Estimated by a model fitted to DFT

| crystal | functional | remark | W_sep [J/m2] |
|---|---|---|---|
| hexagonal Ru(0001) covered by C40 TaGe2(10-10) | ML-r²SCAN+rVV10 | - | 3.71 |
| hexagonal Dy(10-10) covered by cubic Pd3Sn(100) | ML-r²SCAN+rVV10 | - | 3.92 |
| I4/mcm Ta2B(001) on Pnma SrSnO3(010) | ML-r²SCAN+rVV10 | this method failed a lab check: work of separation | 4.12 |
| orthorhombic HfSi2(010) covered by tetragonal MoSi2(101) | ML-r²SCAN+rVV10 | - | 3.22 |
| tetragonal NbAs(001) covered by monoclinic TaS3(10-1) | ML-r²SCAN+rVV10 | - | 2.17 |
| δ-Ni2Si(100) covered by monoclinic CoGe(100) | ML-r²SCAN+rVV10 | - | 3.41 |
| Cd(0001)/Sc2O3(110) | ML-r²SCAN+rVV10 | this method failed a lab check: a work of adhesion's change between two substrates | 0.67 |
| tetragonal Ta5Si3(211) covered by fcc Ag(111) | ML-r²SCAN+rVV10 | - | 2.39 |
| CsCl-type YbIn(111) covered by C15 HfMo2(111) | ML-r²SCAN+rVV10 | - | 3.95 |
| C2/c NdB3O6(10-1) on I41/a BaWO4(001) | ML-r²SCAN+rVV10 | - | 0.83 |
| Im-3m Na(110) on R3m ZrCl2(0001) | ML-r²SCAN+rVV10 | this method failed a lab check: work of separation | 0.19 |
| orthorhombic MoO3(100) covered by cubic PdCu3(110) | ML-r²SCAN+rVV10 | this method failed a lab check: work of separation | 1.24 |
| cubic GaAs(100) covered by cubic Si(100) | ML-r²SCAN+rVV10 | - | 1.84 |
| W(110)/Na2O(110) | ML-r²SCAN+rVV10 | this method failed a lab check: a work of adhesion's change between two substrates | 1.55 |
| rhombohedral InGaZnO4(11-20) covered by fcc Au(100) | ML-r²SCAN+rVV10 | this method failed a lab check: work of separation | 1.1 |
| cubic Cu3Au(111) covered by cubic LuPd(110) | ML-r²SCAN+rVV10 | - | 2.95 |
| Fm-3m ZrN(100) on R-3m CuGaO2(01-12) | ML-r²SCAN+rVV10 | this method failed a lab check: work of separation | 1.28 |
| P-6m2 TaN(10-11) on P63/mmc Al5C3N(0001) | ML-r²SCAN+rVV10 | this method failed a lab check: work of separation | 1.94 |
| cubic La(111) covered by rock-salt InTe(100) | ML-r²SCAN+rVV10 | - | 2.08 |
| Cu3Au(111)/YB6(111) | ML-r²SCAN+rVV10 | this method has passed no lab check, and failed one on pairs that react | 1.9 |
| P21/c Ba2Bi2O5(100) on Pmn21 Cu2CdSiS4(010) | ML-r²SCAN+rVV10 | - | 0.61 |
| tetragonal Dy2O2Te(101) covered by hexagonal Li3As(10-10) | ML-r²SCAN+rVV10 | - | 0.8 |
| hexagonal WN(10-10) covered by cubic SrPd2(111) | ML-r²SCAN+rVV10 | - | 1.97 |
| L12 VIr3(111) covered by kagome CoSn(0001) | ML-r²SCAN+rVV10 | - | 5.25 |